# Surrogate-model predictions for real and hypothetical materials (not calculations)

We ran ML-r²SCAN on intermetallic LaAg2Hf2 [P4/nmm, No. 129] and found that its universal anisotropy factor AU is 0.61.